Estimates, from a fitted model

# ML-estimated mean atomic volume [Å³]; ML-estimated bulk modulus [GPa]; ML-estimated heat of formation [eV per atom]; ML-estimated Debye temperature [K]; ML-estimated thermal conductivity λ [W/(m K)]
Ga2Sb3H3O9 is 12.9 41.4 -1.54 300 1.8
HC5OBrN3Cl is 15.0 10.5 0.12 196 2.0
Mn4Ge3AsHS13 is 22 37.2 -0.61 275 1.4
K6W5V2O23 (#14) is 15.6 44.7 -2.36 287 1.2
Rb2NaGdCl6 is 30 21.7 -2.43 200 1.0
Ho3In2Y3O12 is 14.1 151 -3.42 425 5.1
DySbS4 is 24 47.8 -1.07 244 1.5
HEr6CI12 is 35 20.1 -1.44 132 0.76
Na3Sr3Co3Au2F24 is 14.0 44.7 -2.63 276 1.2
CaZn is 26 34.1 -0.24 263 68
SrGe3Rh is 20 82 -0.59 271 19
BH4C3Cl3O2 is 14.2 9.2 -0.68 228 1.7
SiH6C3Br5NO is 18.1 8.6 -0.54 158 1.0
Cs4O30V11 is 15.5 45.6 -2.40 310 1.6
BaCo9Ge4 is 13.8 127 -0.22 334 6.6
CaBi is 32 36.2 -0.88 170 25